an ML model of the study of adsorption in HSE06+D4 (starting from r²SCAN's structures) gives a (010)-oriented surface of monoclinic NiThSi2 (C2/c) a fluorine adsorption energy E_ads at the HSE06-D4 level of -2.24 eV. ML-hybrid DFT (HSE06) predicts that orthorhombic Ni2O(MnO3) (Pmc21) has a predicted band-gap energy of 1.91 eV. ML-r²SCAN+rVV10 gives amorphous silicon germanium oxide (Ge/(Si+Ge) = 0.12) (remark: a learned potential made the glass) a mass density of 2.40 g cm⁻³. ML-r²SCAN+rVV10 predicts that R-3m CuGaO2(01-12) on I4/mmm Mn3Ga(001) (remark: this method failed a lab check) has a work of separation per unit area of 2.11 J/m². an ML model of the study of a defect (r²SCAN, against HSE06's band edges, with one trapped carrier's self-interaction removed) predicts that S at an interstitial site in monoclinic HfO2 (P21/c) (remark: further charges may be stable) has an energy of formation of the defect with the Fermi energy at the gap centre, in the growth limit that favours it of 5.01 eV. ML-DFT (r2SCAN) predicts that the (011) surface of MgRhPt (Imma) has a workfunction of 3.67 eV. ML-DFT (r2SCAN) predicts that a-LaBOx (La:B = 65:35) (remark: a learned potential made the glass) has a static dielectric constant of 19.0. ML-r²SCAN+rVV10 with HSE06 band edges predicts that the TiAl(001) [P4/mmm]/CaNb2O4(010) [Pbcm] contact (remark: this method failed a lab check) has an n-type SBH of 2.07 eV. ML-DFT (r2SCAN) gives the barium–oxygen anti-site defect pair in tetragonal Ba3O2(O2) (I4mm) (charge: 0) a defect formation energy E_form of a closely spaced antisite pair of 6.22 eV. ML-DFT (r2SCAN) predicts that orthorhombic LiCrZrS4 (Imma) has a predicted band-gap energy of 1.22 eV. ML-r²SCAN+rVV10 gives a-Al0.61Y0.29Ta0.1Ox (remark: a learned potential made the glass) a mass density of 4.53 g cm⁻³. ML-r²SCAN+rVV10 predicts that the AcAgP2S6 bilayer (remark: this method failed a lab check) has a separation energy per unit area of 0.256 J/m².